Estimated by a model fitted to DFT

We ran ML-predicted HSE06 on Ca on the Zn site paired with a vacancy on the Zn site in wurtzite ZnO (P63mc) (remark: shallow levels aren't counted) and found that its energy of the +1/0 transition above the valence band top is 0.49 eV.
When substitutional S on the N site and a vacancy on the N sublattice on neighbouring sites in β-Si3N4 is calculated with surrogate HSE06, the pair binding energy at total charge -2 is 1.87 eV.
We ran ML-r2SCAN on lutetium hopping via vacancies in In2O3 (Ia-3) (bixbyite, on In's site, paired with a vacancy of In, charge -3) and found that its migration barrier is 2.53 eV.
We ran ML-predicted HSE06 on the As_N-N_i pair in wurtzite AlN (remark: shallow levels aren't counted) and found that its +2/+1 charge-state transition energy above the VBM is 1.62 eV.
We ran estimated HSE06 on a complex of sodium on the silicon site and a P_Si substitution in hafnon (HfSiO4) and found that its binding energy (positive if they attract) (Fermi level at mid-gap) is 1.05 eV.
We ran ML-estimated HSE06 on a complex of the Te_O substitutional defect and substitutional F on the O site at nearest-neighbour separation in m-ZrO2 (remark: shallow levels aren't counted) and found that its energy of the +7/+5 transition below the conduction band bottom is 4.66 eV.
When substitutional B on the Ge site and one Ni atom in an interstitial position side by side in SiGe, ordered as zinc blende (the real alloy is random) is calculated with surrogate HSE06 (remark: shallow levels aren't counted), the 0/-1 thermodynamic level (from VBM) is 0.41 eV.
We ran surrogate HSE06 on B on Hf's site next to N on O's site in monoclinic HfO2 (P21/c) and found that its defect-pair binding energy for B_Hf(+1) + N_O(+4) → B_Hf–N_O(+5) is 3.77 eV.
We ran surrogate HSE06 on a complex of the K_i defect and one Li atom in an interstitial position at nearest-neighbour separation in α-quartz SiO2 and found that its charge-conserving binding energy for K_i(+1) + Li_i(+1) → K_i–Li_i(+2) is -1.02 eV.
When C substituting for B paired with the La-on-B substitution at nearest-neighbour distance in h-BN is calculated with ML-estimated HSE06 (remark: shallow levels aren't counted), the E(+2/+1) − E_VBM is 0.41 eV.
We ran ML-estimated HSE06 on Zn on Ce's site next to interstitial Cr in fluorite CeO2 (remark: shallow levels aren't counted) and found that its +1/0 level, VBM-referenced is 2.32 eV.
When Al on Hf's site next to Br on O's site in HfZrO4 (Pc) (an ordered alloy) is calculated with estimated HSE06, the stabilization energy of the pair in Al_Hf(0) + Br_O(+2) → Al_Hf–Br_O(+2) is 1.82 eV.
We ran ML-HSE06 on the H interstitial as a nearest neighbour of a single Ca atom replacing Ti in anatase TiO2 (I41/amd) and found that its binding energy of the pair in charge state +2 is 0.13 eV.
We ran estimated HSE06 on the nearest-neighbour pair of Zr substituting for Ga and a single Ti atom replacing Ga in hexagonal GaN (remark: shallow levels aren't counted) and found that its +2/+1 ionization level above the VBM is 2.33 eV.
We ran surrogate HSE06 on the nearest-neighbour configuration of Si on the La sublattice and the Ca_La substitutional defect in hexagonal La2O3 (remark: shallow levels aren't counted) and found that its +1/0 charge-state transition energy above the VBM is 0.76 eV.
When one N atom in an interstitial position with the H interstitial as its nearest neighbour in rhombohedral perovskite LaAlO3 is calculated with ML-estimated HSE06 (remark: shallow levels aren't counted), the transition level above valence band (0/-2) is 4.7 eV.